| crystal | theory | remark | work of separation [J/m2] |
|---|---|---|---|
| Pnnm RuAs2(010) on Pm-3m SrTiO3(100) | ML-r2SCAN+rVV10 | this method failed a lab check | 0.61 |
| orthorhombic Y3TaO7(010) covered by cubic Lu2O3(110) | ML-r2SCAN+rVV10 | this method failed a lab check | 2.05 |
| Fm-3m TiC(100) on P-3m1 Ag2F(10-10) | ML-r2SCAN+rVV10 | this method failed a lab check | 1.70 |
| rhombohedral CdCN2(11-20) covered by delafossite PtCoO2(0001) | ML-r2SCAN+rVV10 | this method failed a lab check | 2.56 |
| orthorhombic ScAlN2(110) [wurtzite (10-10)] covered by orthorhombic GdAlO3(100), coincidence cell 2 | ML-r2SCAN+rVV10 | this method failed a lab check | 2.01 |
| Fm-3m SrS(100) on Fm-3m ZrN(100) | ML-r2SCAN+rVV10 | this method failed a lab check | 0.76 |
| PbFCl-type NdOCl(001) covered by cubic SrS(100) | ML-r2SCAN+rVV10 | this method failed a lab check | 0.44 |
| hexagonal Re(0001) covered by rhombohedral MoS2(0001) | ML-r2SCAN+rVV10 | this method failed a lab check | 1.55 |
| fergusonite GdNbO4(010) covered by rhombohedral Ni3S2(10-11) | ML-r2SCAN+rVV10 | this method failed a lab check | 0.65 |
| cubic YPt3(100) covered by body-centered tetragonal In(110) | ML-r2SCAN+rVV10 | this method failed a lab check | 3.36 |
| MoSi2-type TaNi2(110) covered by body-centered tetragonal In(001) | ML-r2SCAN+rVV10 | this method failed a lab check | 2.48 |
| orthorhombic InGaN2(110) [wurtzite (10-10)] covered by hexagonal MoC(10-10), coincidence cell 4 | ML-r2SCAN+rVV10 | this method failed a lab check | 2.32 |
| body-centered tetragonal In(001) covered by C49 ZrSi2(021) | ML-r2SCAN+rVV10 | this method failed a lab check | 1.47 |
| P63mc InN(11-20) on 6H SiC(0001)B | ML-r2SCAN+rVV10 | this method failed a lab check | 3.29 |
| orthorhombic BaCl2(101) covered by orthorhombic OsAs2(010) | ML-r2SCAN+rVV10 | this method failed a lab check | 0.46 |
| tetragonal GeO2(100) covered by hexagonal Pr(0001) | ML-r2SCAN+rVV10 | this method failed a lab check | 3.95 |
| P-6m2 WN(10-10) on Fm-3m MgO(100) | ML-r2SCAN+rVV10 | this method failed a lab check | 1.54 |
| lorándite TlAsS2(001) covered by fcc Au(110) | ML-r2SCAN+rVV10 | this method failed a lab check | 0.87 |
| orthorhombic LaAsTe(101) covered by rock-salt TbAs(100) | ML-r2SCAN+rVV10 | this method failed a lab check | 0.69 |
| cubic BaS(100) covered by tetragonal MnGa(110) | ML-r2SCAN+rVV10 | this method failed a lab check | 0.75 |
| hexagonal Ti2AlC(0001) covered by hexagonal ZnS(10-10) [4H polytype] | ML-r2SCAN+rVV10 | this method failed a lab check | 2.84 |
| Pm-3m NdCd(110) on Pm-3m SrMg(110) | ML-r2SCAN+rVV10 | this method failed a lab check | 1.42 |
| P-43m Cu3NbSe4(110) on I41/amd TiO2(101) | ML-r2SCAN+rVV10 | this method failed a lab check | 0.56 |
| P63/mmc C(0001) on Fm-3m Li3Sb(111) | ML-r2SCAN+rVV10 | this method failed a lab check | 0.41 |